In place of calculations or measurements, all entries below give a machine-learned model's estimate of what the named method would yield. Some random noise has been added.

[ML-estimated HSE06] The binding energy (neutral pair relative to its separate neutral parts, positive if bound) for an empty O lattice site in orthorhombic Si2N2O after capturing interstitial Pd is 4.1 eV.
The ML-estimated HSE06 functional places the neutral complex binding energy for a defect pair in hexagonal La2O3 with the In-on-La substitution next to Br on the O sublattice at 1.1 eV.
The predicted defect binding energy (pair and separate parts all uncharged, positive means bound) for the nearest-neighbour pair of interstitial Fe and the Ti interstitial in zinc-blende InP, using ML-estimated HSE06, is 2.1 eV.
For S at a site normally held by O in the first coordination shell of the Cl_i defect in bixbyite Y2O3, the ML-estimated HSE06 pair binding energy (energy of the isolated neutral defects minus that of the neutral pair) is 0.33 eV.
ML-estimated HSE06 predicts the binding energy (energy released when two neutral defects form a neutral pair) for the nearest-neighbour pair of Sb on the Ga sublattice and Bi at a site normally held by Ga in zinc-blende GaAs to be about 0.49 eV.
ML-estimated HSE06 | Sc on the Ga sublattice and an interstitial Hf atom side by side in wurtzite GaN | neutral binding energy (referenced to the two isolated neutral defects, positive if pairing is favoured) | 0.76 eV
What does ML-estimated HSE06 give for the pairing energy (isolated neutral defects minus neutral pair, positive if bound) of the 1NN complex of one Na atom in place of a host Cu atom with the Li_i defect in cuprite Cu2O? 1.5 eV.
Estimated neutral-pair binding energy (positive when the pair is more stable than its separate neutral parts) for the nearest-neighbour configuration of a single Ni interstitial and the Al interstitial in orthorhombic Si2N2O (ML-estimated HSE06): 1.89 eV.
With ML-estimated HSE06, the defect binding energy (pair and separate parts all uncharged, positive means bound) for a single Te atom replacing O adjacent to an interstitial Na atom in rock-salt MgO is about 1.0 eV.
The ML-estimated HSE06 functional places the association energy (energy released on pairing, with all species neutral) for a defect pair in LaAlO3 (R-3c) with the C-on-Al substitution next to the F_i defect at 4.99 eV.
In ML-estimated HSE06, the pair binding energy (energy of the isolated neutral defects minus that of the neutral pair) associated with the first-neighbour pair formed by the O_S substitutional defect and an extra Mo atom on the monolayer in monolayer WS2 is 0.86 eV.
Modelling a defect pair in hexagonal La2O3 with Si substituting for O next to the N-on-O substitution (remark: all defects neutral) with ML-estimated HSE06, one finds that the defect-defect binding energy is 1.4 eV.
